| Compound | Symmetry | System | Method | Remark | Result |
|---|---|---|---|---|---|
| C12H18N2O2 | C2/c | neutral V_O, O-rich | ML-r2SCAN | - | energy of formation 3.45 eV |
| Ba2Ag2TeSF2 | P3m1 | - | ML-r2SCAN | - | optical dielectric constant 5.14 |
| glassy Sn-In-Si-O (cation ratio Sn:In:Si = 68:22:10) | - | - | ML-r2SCAN with HSE06's shift | a learned potential made the glass; this method failed a lab check | estimated Tauc optical gap 2.39 eV |
| IrNi on amorphous ZrO2 | - | - | ML-r2SCAN | a learned potential made the glass | work of separation W_sep without relaxation 2.10 J m-2 |